Calculated results with some random noise added

m-HfO2, F-Nb pair (F_i–Nb_Hf) by approximate DFT-HSE06 (remark: Nb_Hf–F_i can rearrange into a lower defect; the host may rearrange around F_i(0); F_i can rearrange into a lower defect) => binding energy (positive if they attract) (Nb_Hf(+1) + F_i(0) → Nb_Hf–F_i(+1)) 0.39 eV